ML estimates for real and hypothetical materials.

crystal, space group, theory, highest longitudinal-optic (LO) polar mode frequency [cm^-1]
BeTiBP3, "Cc, #9", ML-DFT (r2SCAN), 752
La2TeF4, R-3m, ML-DFT (r2SCAN), 396
CsCu(CN)2Br, "I4/mmm, #139", ML-r²SCAN and HSE06, 2275
Zn5Pd2Pt10Pb3O30, "Pm, #6", ML-DFT (r2SCAN), 723